The numbers that follow are not calculations or measurements: all are machine-learned estimates of what the specified method would give. Some random noise has been added.

For the Fe adatom immediately neighbouring a single Pd adatom in monolayer MoS2, the ML-estimated HSE06 neutral complex binding energy is about 1.5 eV.
In this work, the pair stabilization energy (energy saved by combining two neutral defects into a neutral complex) for the Ti monovacancy with a single Co atom replacing Ti as its nearest neighbour in anatase TiO2 at the ML-estimated HSE06 level is -0.5 eV.
The ML-estimated HSE06 prediction for the neutral binding energy (referenced to the two isolated neutral defects, positive if pairing is favoured) of one As atom in place of a host P atom in the first coordination shell of one Cr atom in an interstitial position in zinc-blende GaP is 0.5 eV.
For the first-neighbour pair formed by the Sb-on-O substitution and C at a site normally held by O in rutile GeO2, we find the ML-estimated HSE06 complex binding energy (sum of the two neutral formation energies minus that of the neutral pair) to be 2.94 eV.
For the Zr_i defect captured by the N monovacancy in Si2N2O (Cmc21), the ML-estimated HSE06 binding energy (separated minus paired, all defects neutral) is 3.6 eV.
The ML-estimated HSE06 result for the neutral binding energy (referenced to the two isolated neutral defects, positive if pairing is favoured) of wurtzite GaN containing substitutional Sb on the Ga site and the H-on-N substitution as nearest neighbours is 3.01 eV.
System: the nearest-neighbour configuration of an empty O lattice site and C on the Y sublattice in Y2O3 (Ia-3); functional: ML-estimated HSE06; binding energy (cost of moving the two defects far apart, all species neutral): 1.7 eV.
